Q: What does ML-r²SCAN with hybrid band edges give for amorphous Sc0.7Mg0.3O1.35 on GaN (remark: a learned potential made the glass; this method failed a lab check)?
A: The electron injection barrier is 1.67 eV.

Q: What does ML-HSE06 with spin–orbit coupling give for the InxGa1−xAs (x = 0.625)/GaAs1−xSbx (x = 0.1875) heterojunction grown on InAs(001) (remark: this method failed a lab check)?
A: The conduction band offset of GaAs0.8125Sb0.1875 with respect to In0.625Ga0.375As is 0.21 eV.

Q: What does ML-r²SCAN give for the (1 1 -1) TlSbPtSO2F9 surface in P-1?
A: The surface energy σ is 0.11 J/m².

Q: What does ML-r²SCAN, quasi-harmonic to first order give for BaScPd2 in P4/mmm?
A: The αV/3 at 300 K (r2SCAN) is 15.5 ppm/°C.

Task: estimate the ML-HSE06 result for Sr3Bi3Ge2Si in Pmmn.
Answer: predicted energy gap 0.00 eV

Q: What does ML-r²SCAN with HSE06 band edges give for the NbNi3/β-Ga2O3(001) interface (remark: this method failed a lab check)?
A: The n-type Schottky barrier height is 0.36 eV.

Q: What does ML-r²SCAN+U, with HSE06's ε∞ give for Co2O(CO3)2 in C2?
A: The total (electronic + ionic) dielectric constant is 5.62.

Task: estimate the ML-r²SCAN+rVV10 result for C8H4B2S6 in P21/c.
Answer: predicted energy gap 2.41 eV